Rough figures, taken from calculations and perturbed at random

compound & symmetry & system & theory & remark & result \\
\hline
ordered Hf$_{0.5}$Zr$_{0.5}$O$_2$ & Pc & hydrogen in an interstitial position neighboring an oxygen vacancy, modeled as an ordered alloy & approximate HSE06 & the atom fills the vacancy & binding energy (positive if they attract) (between neutral defects) 2.97 eV \\
β-Ga$_2$O$_3$ & C2/m & hydrogen in an interstitial position neighboring a fluorine-for-oxygen substitution & approximate HSE06 & - & binding energy (positive if they attract) (Fermi level at the conduction band's bottom) 0.59 eV \\
sapphire (Al$_2$O$_3$) & - & oxygen vacancy neighboring a chlorine-for-oxygen substitution & approximate HSE06 & the host may rearrange around Cl_O–v_O(-1); the host may rearrange around Cl_O–v_O(-2); a lower state of Cl_O–v_O(-2) may be missing & transition level above valence band (-1/-2) 8.31 eV \\
m-HfO$_2$ & - & yttrium-for-hafnium substitution neighboring a lanthanum-for-hafnium substitution & approximate HSE06 & - & binding energy (positive if they attract) (La_Hf(-1) + Y_Hf(-1) → La_Hf–Y_Hf(-2)) 0.28 eV \\
zinc-blende GaAs & F$\bar{4}$3m & oxygen-for-arsenic substitution neighboring a boron-for-gallium substitution & approximate HSE06 & B_Ga–O_As(-3) has rearranged away from the named sites; the host may rearrange around O_As(-1) & binding energy (positive if they attract) (B_Ga(0) + O_As(-1) + 2 e⁻ → B_Ga–O_As(-3)) 1.48 eV \\
4H-SiC & P63mc & S on C's site next to interstitial F & approximate HSE06 & - & binding energy (positive if they attract) (S_C(+2) + F_i(-1) → S_C–F_i(+1)) 1.01 eV \\
zinc-blende Si$_{0.5}$Ge$_{0.5}$ & - & phosphorus-for-germanium substitution neighboring a carbon-for-silicon substitution, modeled as an ordered alloy & approximate HSE06 & C_Si–P_Ge(-1) can rearrange into a lower defect; C_Si(0) can rearrange into a lower defect & binding energy (positive if they attract) (Fermi level at the conduction band's bottom) 0.34 eV \\
BN & F$\bar{4}$3m & diffusion of the Sc$_{B}$-V$_{B}$ complex, zinc-blende, q=-3 & approximate r²SCAN & - & migration barrier (in all three dimensions) 4.75 eV \\
diamond cubic Si & Fd$\bar{3}$m & sodium in an interstitial position neighboring a zinc substitutional & approximate HSE06 & - & binding energy (positive if they attract) (between neutral defects) 1.84 eV \\
BAs & F$\bar{4}$3m & N$_{i}$ migration, zinc-blende, q=-1 & approximate r²SCAN & - & migration barrier (in all three dimensions) 1.33 eV \\
HfSiO$_4$ & I4$_1$/amd & titanium-for-hafnium substitution neighboring silicon on the hafnium site & approximate HSE06 & - & transition level below conduction band (0/-1) 3.83 eV \\
α-quartz SiO$_2$ & P3$_2$21 & oxygen vacancy neighboring an aluminum-for-silicon substitution & approximate HSE06 & - & binding energy (positive if they attract) (Al_Si(-1) + v_O(+2) → Al_Si–v_O(+1)) 2.92 eV \\
CoSi$_2$ & Fm$\bar{3}$m & diffusion of the Re$_{Co}$-V$_{Co}$ complex, fluorite-type & approximate r²SCAN & - & migration barrier (in all three dimensions) 2.99 eV \\
tungstenite (WS$_2$) & P6$_3$/mmc & tungsten vacancy neighboring a nitrogen-for-sulfur substitution & approximate HSE06 & - & binding energy (positive if they attract) (N_S(-1) + v_W(0) → N_S–v_W(-1)) 0.34 eV \\
wurtzite AlN & P6$_3$mc & nitrogen self-interstitial neighboring a gallium-for-aluminum substitution & approximate HSE06 & - & transition level above valence band (0/-1) 2.85 eV \\
wurtzite GaN & - & magnesium-for-gallium substitution neighboring an indium-for-gallium substitution & approximate HSE06 & - & binding energy (positive if they attract) (In_Ga(0) + Mg_Ga(-1) → In_Ga–Mg_Ga(-1)) -0.07 eV \\